Properties predicted by machine learning for materials that may not exist.

## monoclinic CoFr2O12RhSb4 (Pm, monoclinic)
ML-HSE06 results
predicted direct band gap: 1.84 eV

## trigonal Co4NiY (P-3m1, trigonal)
ML-r2SCAN results
ε2 at 1.25 eV excluding the intraband (Drude) term: 39.3